# Predictions of a model fitted to DFT for known or invented materials

NiTiWO$_6$ (P$\bar{3}$1c) | ML-HSE06 | high-frequency dielectric constant 5.23
LaBeAlAg$_2$As$_2$S$_9$ (R3) | ML-r2SCAN and r2SCAN+rVV10 | high-frequency dielectric constant 6.37
Al2GeSe (I-42d) | ML-r2SCAN | optical dielectric constant calculated with r2SCAN 9.3
K$_2$Ba$_2$O$_3$ (I2$_1$3) | ML-r2SCAN | optical dielectric constant calculated with r2SCAN 3.41
Sr$_2$CaBN$_3$ (P4/mmm) | ML-r2SCAN | high-frequency dielectric constant 4.94
BaSi (P212121) | ML-r2SCAN | high-frequency dielectric constant 15.0
Ba$_3$La$_4$O$_9$ (R32) | ML-HSE06, on the structure from r2SCAN | high-frequency dielectric constant (HSE06) 3.75
AgCuGaBS$_4$ (P222$_1$) | ML-r2SCAN | optical dielectric constant calculated with r2SCAN 7.09
LiCoGeO$_5$ (Pnnm) | ML-HSE06, on the structure from r2SCAN+U | high-frequency dielectric constant 5.26
Mg$_3$SeS$_2$ (C2/c) | ML-r2SCAN | optical dielectric constant calculated with r2SCAN 5.25
Mg2Hf5O12 (P-1) | ML-r2SCAN | high-frequency dielectric constant 4.13
BaCeS3 (Pnma) | ML-HSE06 | high-frequency dielectric constant 6.69
LaOCl (P4/nmm) | ML-r2SCAN | optical dielectric constant calculated with r2SCAN 4.05
Cs$_2$TeO$_2$ (Cc) | ML-HSE06 | high-frequency dielectric constant 3.19
LaHSiO$_3$ (P$\bar{6}$2c) | ML-HSE06, on the structure from r2SCAN+rVV10 | high-frequency dielectric constant (HSE06) 3.41
YCuOSe (P4/nmm) | ML-r2SCAN | optical dielectric constant calculated with r2SCAN 6.98
PtSi$_3$P$_2$ (P1) | ML-HSE06 | high-frequency dielectric constant 15.1
CaZnNiO$_3$ (P3m1) | ML-HSE06 | high-frequency dielectric constant 4.06
SrMnAs2O7 (P-1) | ML-HSE06 | high-frequency dielectric constant 3.04
K$_3$Sr$_6$Sc(PO$_4$)$_6$ (R$\bar{3}$c) | ML-r2SCAN | high-frequency dielectric constant 2.74
MgAlCuSeS$_2$ (Pm) | ML-r2SCAN and HSE06 | high-frequency dielectric constant 4.89
Ba2LaGaS5 (Cmc2_1) | ML-r2SCAN | optical dielectric constant calculated with r2SCAN 5.16
ZnCN$_2$ (R$\bar{3}$m) | ML-r2SCAN | high-frequency dielectric constant 4.59
Na$_3$Ca$_8$Al$_4$HO$_{16}$ (P2$_1$) | ML-r2SCAN | optical dielectric constant calculated with r2SCAN 3.05